| compound | space group | theory | reflectance (633 nm) [%] |
|---|---|---|---|
| YTiNb₂N₄ | Cmcm | ML-DFT-r2SCAN | 53.8 |
| TaNb₂Mo₂ | Cmcm | ML-DFT-r2SCAN | 59.2 |
| Sc4Ru3In | P4/mmm | ML-DFT-r2SCAN | 48.8 |
| InCo₃Sn₂ | P6₃/mmc | ML-DFT-r2SCAN | 52.5 |
| Ba₄AuBi₂P₂ | C2/m | ML-r²SCAN+rVV10 | 37.2 |
| YScMnGe₂ | I-4m2 | ML-DFT-r2SCAN | 49.5 |
| VNi₃Zn₂ | P4/mmm | ML-DFT-r2SCAN | 61.5 |
| HfGe | Cmcm | ML-DFT-r2SCAN | 50.9 |
| GaPd₂ | P6₃/mmc | ML-DFT-r2SCAN | 58.8 |
| CaMgSb₂ | Pnma | ML-DFT-r2SCAN | 38.4 |
| BaMgNi₂In₂ | P-3m1 | ML-DFT-r2SCAN | 52.6 |
| Y4Cu3Pd | Pmm2 | ML-DFT-r2SCAN | 62.5 |
| Sc2MgGa | Fm-3m | ML-DFT-r2SCAN | 57.8 |
| Zr2Mn4Re2CN | P-3m1 | ML-DFT-r2SCAN | 55.6 |
| Sc2MgRh | P4/mmm | ML-DFT-r2SCAN | 52.1 |
| HoTh₆Se₈ | R-3 | ML-DFT-r2SCAN | 48.8 |
| YHf₂Ir₃ | P4/mmm | ML-DFT-r2SCAN | 53.7 |
| Sr₂Ir₂Si | C2/c | ML-DFT-r2SCAN | 44.6 |
| AlIn4Ga | P42/mmc | ML-DFT-r2SCAN | 89.3 |
| Zn₄TeBi | C2/c | ML-DFT-r2SCAN | 59.9 |
| Ba₃Ni₂Ag₄ | C2/m | ML-DFT-r2SCAN | 52.6 |
| Sr₆Zn₄Ga₉Au₂ | Fm-3m | ML-DFT-r2SCAN | 62.1 |
| BiGaSbO₆ | P-31c | ML-DFT-r2SCAN | 16.8 |
| ZnGa₂Cu₃Pd₈Rh₄ | Cmmm | ML-DFT-r2SCAN | 64.7 |
| HfGeTi | P4/nmm | ML-r²SCAN+rVV10 | 51.2 |
| Sc₄RuSb | Pnma | ML-DFT-r2SCAN | 47.0 |
| Y₃Si₆Ni₃Pd₂Rh | I-4m2 | ML-DFT-r2SCAN | 48.9 |
| BaPdGaPb₂ | F-43m | ML-DFT-r2SCAN | 59.4 |
| Sc₂TeS | R-3m | ML-DFT-r2SCAN | 44.4 |
| Ca₄ScPdS₆ | P2₁ | ML-DFT-r2SCAN | 16.3 |
| AgAu₂Ga₃ | R-3 | ML-DFT-r2SCAN | 71.7 |
| Sr4Pd2Sn5 | C2/m | ML-DFT-r2SCAN | 49.5 |